Rough figures, taken from calculations and perturbed at random

Formula  Space group  Case  Method  Result
wurtzite GaN  P63mc  Cd on Ga's site next to Zn on Ga's site  approximate HSE06  binding energy of the complex (Fermi energy at the valence band edge, positive if bound) 0.34 eV
baddeleyite-type HfO₂  -  substitutional La impurity at the Hf site complexed with a substitutional Nb impurity at the Hf site (La_{Hf}–Nb_{Hf})  approximate HSE06  binding energy of the complex (La_{Hf}′ + Nb_{Hf}′ -> (La_{Hf}–Nb_{Hf})′′, positive if bound) -0.22 eV